Machine-learning estimates, not calculations

TiAl (001) [P4/mmm] grown on Sr2Nb5O9 (001) [P4/mmm] by ML-estimated r²SCAN+rVV10 → separation work 2.76 J/m^2